half-Heusler ZrCoBi (110)/trigonal TiS2 (0001) interface by ML-r2SCAN+rVV10 with HSE06 band edges -> valence offset (film less substrate) -0.29 eV
F-43m CdTe(110) on F-43m BeS(100), fit 2 by ML-r2SCAN+rVV10 with HSE06 band edges -> valence offset (film less substrate) 0.95 eV
Pm-3m K3AuO(100) on P21/c La2SiO5(010) by ML-r2SCAN+rVV10 with HSE06 band edges -> valence offset (film less substrate) 2.61 eV
cubic KCl (100)/hexagonal InGaO3 (11-20) interface by ML-r2SCAN+rVV10 with HSE06 band edges -> valence offset (film less substrate) -1.16 eV
cubic BaZrO3 (110)/palmierite-type Ba3P2O8 (01-15) interface by ML-r2SCAN+rVV10 with HSE06 band edges -> valence offset (film less substrate) 0.76 eV
hexagonal CuI (11-20)/hexagonal Al5C3N (0001) interface, fit 2 by ML-r2SCAN+rVV10 with HSE06 band edges -> valence offset (film less substrate) 0.19 eV
tetragonal Ba3TiS5 (001)/tetragonal CuGaSe2 (110) interface by ML-r2SCAN+rVV10 with HSE06 band edges -> valence offset (film less substrate) -0.34 eV
tetragonal CuGaTe2 (110)/trigonal HfS2 (0001) interface by ML-r2SCAN+rVV10 with HSE06 band edges -> valence offset (film less substrate) 1.51 eV
orthorhombic PbZrO3 (011)/cubic CdSe (110) interface by ML-r2SCAN+rVV10 with HSE06 band edges -> valence offset (film less substrate) -0.95 eV
stannite Cu2CdGeTe4 (001)/cubic GaAs (110) interface by ML-r2SCAN+rVV10 with HSE06 band edges -> valence offset (film less substrate) 0.47 eV
tetragonal ZnSnP2 (100)/tetragonal CuInS2 (101) interface by ML-r2SCAN+rVV10 with HSE06 band edges -> valence offset (film less substrate) 0.13 eV
orthorhombic AlO2H (100)/tetragonal Sr2TiO4 (001) interface by ML-r2SCAN+rVV10 with HSE06 band edges -> valence offset (film less substrate) -1.84 eV
trigonal CaCd2P2 (0001)/tetragonal AgIn5Se8 (001) interface by ML-r2SCAN+rVV10 with HSE06 band edges -> valence offset (film less substrate) 1.47 eV
cubic Li2S (111)/orthorhombic BaGeO3 (001) interface by ML-r2SCAN+rVV10 with HSE06 band edges -> valence offset (film less substrate) 2.13 eV
tetragonal MgH2 (110)/monoclinic Ga2O3 (100) interface by ML-r2SCAN+rVV10 with HSE06 band edges -> valence offset (film less substrate) 1.24 eV
hexagonal BN (0001)/anti-PbCl2-type Cs2S (100) interface by ML-r2SCAN+rVV10 with HSE06 band edges -> valence offset (film less substrate) -3.55 eV